Surrogate-model predictions (not calculations):

Q: What does ML-r2SCAN+rVV10 give for P4/mcc NbTe4(100) on P63/mmc Zr(10-11)?
A: The ΔΦ (NbTe4 relative to Zr) is 1.00 eV.

Q: What does ML-HSE give for Eu2PbGe6O16 (space group R-3, no. 148)?
A: The total magnetic moment per atom is 0.392 μB/atom.